Calculated results with some random noise added

Compound	Symmetry	System	Method	Remark	Result
monoclinic ZrO2	-	Ti on Zr's site next to interstitial O	approximate HSE06	-	defect-pair binding energy for Ti_Zr(0) + O_i(0) → Ti_Zr–O_i(0) 0.25 eV
polar orthorhombic HfO2	-	Sc_Hf substitutional defect immediately neighbouring a single Ta atom replacing Hf	approximate HSE06	some electrons of Sc_Hf–Ta_Hf(-5) may be the host's own; Sc_Hf–Ta_Hf(-5) may not be converged; some electrons of Ta_Hf(-4) may be the host's own	binding energy (positive if they attract) (Sc_Hf(-1) + Ta_Hf(-4) → Sc_Hf–Ta_Hf(-5)) -0.53 eV
β-Ga2O3	-	1NN complex of Sn substituting for Ga with an interstitial H atom	approximate HSE06	-	fixed-charge binding energy (q = +2) -0.23 eV
wurtzite GaN	P63mc	interstitial H next to interstitial N	approximate HSE06	-	energy lowering upon pairing, H_i(+1) + N_i(-1) → H_i–N_i(0) 2.61 eV